Surrogate-model predictions

Compound  Symmetry  Case  Theory  Remark  Result
rock-salt MgO  -  In at a site normally held by Mg directly beside the O vacancy  ML-predicted HSE06  shallow levels aren't counted  position of the +2/+1 level above the VBM 2.37 eV
alpha-Al2O3  R-3c  complex of W at an Al site and Zr on the Al site  ML-HSE06  -  energy released by the reaction W_Al(+2) + Zr_Al(+1) → W_Al–Zr_Al(+3) -0.68 eV
bulk hexagonal BN  -  diffusing Pt interstitials [+2]  ML-predicted r2SCAN  -  energy barrier for diffusion (excluding formation) 0.54 eV
Si  -  Ni interstitial in the +1 charge state, diamond-cubic  ML-predicted HSE06  -  rate-limiting migration barrier 0.26 eV
anatase TiO2  -  As on the O sublattice paired with substitutional Ge on the Ti site at nearest-neighbour distance  ML-estimated HSE06  shallow levels aren't counted  transition level below conduction band (+1/-1) 1.15 eV
monoclinic ZrO2  -  Mg-on-Zr substitution adjacent to W substituting for Zr  surrogate HSE06  -  binding energy with pair and constituents neutral 4.79 eV
monoclinic HfO2  P21/c  In replacing a Hf atom paired with a N interstitial  ML-HSE06  shallow levels aren't counted  0/-2 ionization level above the VBM 2.89 eV
bixbyite In2O3  Ia-3  nearest-neighbor pair of interstitial indium and tin substituting for indium  ML-estimated HSE06  -  binding energy (positive if they attract) (Sn_In(+1) + In_i(+3) → Sn_In–In_i(+4)) -1.13 eV
HfZrO4  Pc  P_Zr-Re_Hf pair, an ordered alloy  ML-predicted HSE06  -  charge-conserving binding energy for P_Zr(+1) + Re_Hf(+3) → P_Zr–Re_Hf(+4) 0.43 eV
hafnon, HfSiO4  -  Ga in place of one Hf atom next to a Ga_Hf substitution  ML-estimated HSE06  -  defect-pair binding energy for Ga_Hf(0) + Ga_Hf(+1) → Ga_Hf–Ga_Hf(+1) 0.83 eV
InGaZnO4  P2/m  complex of a Cd atom occupying an In site and a vacancy on the Zn site, an ordered alloy  estimated HSE06  -  defect-pair binding energy for Cd_In(-1) + v_Zn(-2) → Cd_In–v_Zn(-3) -0.6 eV
wurtzite AlN  -  vacancy of N next to interstitial C  ML-HSE06  shallow levels aren't counted  charge transition level (+3/+2) below the conduction band minimum 4.7 eV
beta-Ga2O3  -  1NN complex of one Mo atom in place of a host Ga atom with the Mo-on-Ga substitution  ML-estimated HSE06  -  binding energy (positive if they attract) (Mo_Ga(0) + Mo_Ga(0) → Mo_Ga–Mo_Ga(0)) 0.19 eV
orthorhombic Si2N2O  -  Ca on Si's site next to La on Si's site  surrogate HSE06  shallow levels aren't counted  E(-2/-3) − E_VBM 3.42 eV
β-Si3N4  -  C_N-C_N pair  estimated HSE06  -  energy released by the reaction C_N(0) + C_N(0) → C_N–C_N(0) 0.83 eV
SnO  P4/nmm  -1 state of As on the O site paired with a O vacancy, tetragonal  ML-r2SCAN  -  activation energy for migration 2.2 eV